Approximate values: calculated results with some random noise added.

With the approximate r2SCAN with HSE06 band edges functional, the hole barrier for crystalline Hf3YC4 on amorphous ZrO2 with 7 O/nm² between them (remark: a learned potential made the glass; doubtful) works out to 3.84 eV.
With the approximate r2SCAN with HSE06 band edges functional, the hole barrier for ZrSi/Si(111), with segregated B (remark: this method failed its lab check) works out to about 0.97 eV.
The predicted hole barrier for δ-ZnCl₂(010) contacted by cubic RhSi(110) (remark: this method failed a lab check: a barrier's change between two metals on one substrate), using approximate r2SCAN+rVV10 with HSE06 band edges, is about 2.70 eV.
The short answer is that the approximate r2SCAN with HSE06 band edges hole barrier for Zr₅Ge₃/InGaP₂(001) (remark: this method failed its lab check) is about 1.48 eV.
For orthorhombic Sn₂S₃(001) contacted by Td-WTe₂(001) (remark: this method failed a lab check: a barrier's change between two metals on one substrate), the hole barrier expected from approximate r2SCAN+rVV10 with HSE06 band edges is 0.5 eV.
We consider HfB₂/ZnO(0001) (remark: this method failed its lab check), for which the approximate r2SCAN with HSE06 band edges hole barrier is 2.90 eV.
Question: For Ru₂B₃/AlGaN₂(0001̄) (remark: this method failed its lab check), what is the hole barrier in approximate r2SCAN with HSE06 band edges? Answer: 2.65 eV.
The table lists the approximate r2SCAN with HSE06 band edges hole barrier for VPd₃/Ge(100) (remark: this method failed its lab check) as about -0.17 eV.
The hole barrier obtained with approximate r2SCAN with hybrid band edges for amorphous Ti0.8Ga0.2O1.9 on GaN (remark: a learned potential made the glass) is 0.97 eV.
For Hf₂Si/Si(110), with segregated Ge (remark: this method failed its lab check), the hole barrier expected from approximate r2SCAN with HSE06 band edges is about 1.2 eV.
Checked the approximate r2SCAN with HSE06 band edges hole barrier for ZrCu₅/InGaAs₂(001) (remark: this method failed its lab check) and got about 0.51 eV.
With exchange and correlation described by approximate r2SCAN+rVV10 with HSE06 band edges, the hole barrier for cubic InP(100) contacted by NaCl-type HoAs(100) (remark: this method failed a lab check: a barrier's change between two metals on one substrate; 4f levels left out) is 0.4 eV.
Result for amorphous Dy0.7Hf0.3O1.65 on monolayer MoS2 (remark: a learned potential made the glass; this method failed its lab check; 4f levels left out), approximate r2SCAN with hybrid band edges level, hole barrier: 0.2 eV.
For cubic K₂SiF₆(111) contacted by hexagonal AuSn(0001) (remark: this method failed a lab check: a barrier's change between two metals on one substrate), approximate r2SCAN+rVV10 with HSE06 band edges gives the hole barrier as 5.9 eV.
Result for InSe(0001) (P6̄m2) contacted by orthorhombic CuTe(001) (remark: this method failed a lab check: a barrier's change between two metals on one substrate), approximate r2SCAN+rVV10 with HSE06 band edges level, hole barrier: about 0.77 eV.
With exchange and correlation described by approximate r2SCAN with HSE06 band edges, the hole barrier for TiNi₂Ga/4H-SiC(0001) (remark: this method failed its lab check) is about 2.11 eV.
